# Learned estimates of DFT results for real and hypothetical materials

[ML-r2SCAN] (0001) Ga₇Ti₁₀Ta₃Sc₄ surface (No. 166): specific surface energy = 1.78 J m⁻²
[ML-r2SCAN and r2SCAN+rVV10] AgPdAuSiSe4 (Iba2): ε(0) = 13.0
[ML-HSE06] N2Cl4F2 (P21/c): estimated band gap E_g = 4.97 eV
[ML-r2SCAN+U] CrZnBO₄ (No. 6), at 300 K: phonon thermal conductivity of the isotopically pure crystal = 11.9 W/(m K)
[ML-r2SCAN] AlGaYN₃ (No. 9): G = 73 GPa
[ML-PBEsol] (101̄0) Al₃Cd₃AsSi₂O₁₄ surface (No. 150): IP = 7.08 eV
[ML-r2SCAN, quasi-harmonic to first order] SrCa7Mg14Zn2Te24 (Cmc21): α_V/3 at 300 K (r2SCAN) = 9.6 ×10⁻⁶ K⁻¹
[ML-r2SCAN+rVV10] In3GaSb4 (I-42m): estimated band gap E_g = 0.14 eV
[an ML model of the study of adsorption in HSE06 (starting from r2SCAN's structures)] Mg3Ag4Ga (R-3m), (10-10) surface: DFT-HSE06 adsorption energy of atomic fluorine = -1.64 eV
[ML-r2SCAN+rVV10, without spin-orbit coupling, over all directions] HgZrGe₅O₁₃ (No. 2): CBM effective mass = 0.36 mₑ
[ML-r2SCAN with HSE06 band edges] YScO3 (Pnma), N on O's site, in the growth that favours it most (remark: further charges may be stable): defect formation energy at mid-gap = 1.28 eV
[ML-r2SCAN] Ti₇Si₃ (No. 79), Si/Ti site exchange, charge: 0: energy required to interchange two atoms on nearby lattice sites = 2.11 eV